crystal & symmetry & method & Drude plasma energy ħΩ_p [eV] \\
\hline
Ca8 Cd21 Sc14 Sn23 Zn1 & No. 111 & ML-r2SCAN & 2.04 \\